# Machine-learning estimates

With ML-r2SCAN, we obtain for Sr₂Nb₂TeO₁₀ (Pbca) a highest infrared intensity among the vibrational modes of 1576 km/mol.
With ML-r2SCAN, we obtain for Ce3GaPd (P4/mbm) a transport spin polarization of -42 %.
Calculations on Co₈H₁₀Cd₂N₄O₁₀S (R3̄) with ML-r2SCAN+rVV10 yield a glass limit of κ_lat of 1.24 W/m-K.
Calculations on Al₃Rh₂Pt₂ (P1̄) with ML-r2SCAN yield an absorptance averaged over the solar spectrum in the opaque limit of 40.9 %.
Calculations on Sr₂La₈Zn₉Fe₂Pt (Cmmm) with ML-r2SCAN yield an absolute DOS spin polarization at E_F of 0.5 %.
Calculations on Hf₄SeAs₃ (P3̄m1) with ML-r2SCAN yield an elastic modulus c12 of 84 GPa.
Calculations on Cs₂NiP₂S₆ (P2₁/c) with ML-r2SCAN+rVV10 yield an elastic modulus c13 of 10 GPa.
With ML-r2SCAN, we obtain for Zr4GeC3 (P63/mmc) (remark: probably metallic, and in good metals electrons carry most of the heat) a glass limit of κ_lat of 1.50 W/m-K.